Estimates, from a fitted model

compound | ML-estimated volume per atom [Å³]
TbNiPd3 16.06
intermetallic CeAl7Pd3 16.95
MgYb2O4 12.53
H2AuC3SCl3O 17.88
Si5C4P3H9Cl3 (No. 2) 15.11
intermetallic SrHoMg 35.2
CdBiFO2 15.35
K2CuSeO4Cl2 19.94